Neural-network predictions:

formula	theory	remark	E [GPa]
amorphous Hf70Al21La9 oxynitride with 34% N	ML-r²SCAN+rVV10	a learned potential made the glass	150
amorphous Ta₀.₄₈Ti₀.₂₅Si₀.₂₁Hf₀.₀₆O₂.₂₄	ML-r²SCAN+rVV10	a learned potential made the glass	89
glassy Hf₂₂.₂P₉.₅O₆₈.₃	ML-r²SCAN+rVV10	a learned potential made the glass	102
melt-quenched amorphous cobalt-hafnium-boron (60 at.% Co, 29 at.% Hf and 11 at.% B)	ML-r2SCAN	a learned potential made the glass; the modulus is about 15% above a fully relaxed glass's	142
amorphous Hf60La33Y7 oxide	ML-r²SCAN+rVV10	a learned potential made the glass	115
melt-quenched amorphous iron-hafnium-cobalt-boron (60 at.% Fe, 16 at.% Hf, 10 at.% Co and 14 at.% B)	ML-r2SCAN	a learned potential made the glass; the modulus is about 15% above a fully relaxed glass's	146
glassy Bi₁₆.₅Ge₁₁.₁Te₆.₈Nb₁.₄O₆₄.₂	ML-r²SCAN+rVV10	a learned potential made the glass	50.2
amorphous Zn55Al31W9Mg5 oxide	ML-r²SCAN+rVV10	a learned potential made the glass	98
amorphous Lu72Hf18Fe10 oxide	ML-r²SCAN+rVV10	a learned potential made the glass	123
amorphous Sn42Al36Zn22 oxide	ML-r²SCAN+rVV10	a learned potential made the glass	134
glassy gallium-tin-tellurium-selenium (13 at.% Ga, 8 at.% Sn, 39 at.% Te and 40 at.% Se)	ML-r²SCAN+rVV10	a learned potential made the glass	21.4
amorphous Nb52Sb29K19 oxide	ML-r²SCAN+rVV10	a learned potential made the glass	58
amorphous Ge20Te69Se11	ML-r²SCAN+rVV10	a learned potential made the glass	18.6
melt-quenched amorphous nickel-gold (67 at.% Ni and 33 at.% Au)	ML-r2SCAN	a learned potential made the glass; the modulus is about 15% above a fully relaxed glass's	89
amorphous Zn64Ga23Ge7Al6 oxide	ML-r²SCAN+rVV10	a learned potential made the glass	93
glassy iron-boron-carbon (52 at.% Fe, 22 at.% B and 26 at.% C, ρ = 2.339 g/cm³)	ML-r²SCAN+rVV10	a learned potential made the glass	256